According to an ML model of the study of adsorption in HSE06+D4 (starting from r²SCAN's structures), a Tb5GaS4(310) slab (space group No. 87) has an E_ads of NH3 (HSE06+D4) of -0.92 eV.
According to an ML model of the study of adsorption in HSE06+D4 (starting from r²SCAN's structures), a CaSc2Si2(110) slab (space group No. 136) has an E_ads of CO (HSE06+D4) of -2.41 eV.